compound	functional	free energy of segregation to grain boundaries [eV]
Mg solute in Ta at 700 K	ML-r²SCAN	-0.64
O solute in Cu at 650 K	ML-r²SCAN	-0.83
Cl solute in Ag at 700 K	ML-r²SCAN	-0.48
La solute in Ag at 850 K	ML-r²SCAN	-0.88
In solute in Ag at 550 K	ML-r²SCAN	-0.13
I solute in W at 600 K	ML-r²SCAN	-2.36
Br in hcp Co at 500 K	ML-r²SCAN	-1.13
Ca solute in Co at 550 K	ML-r²SCAN	-1.50